Estimates, from a fitted model

ML-estimated average volume per atom (Ir₂GdPb₃O₉): 14.0 Å³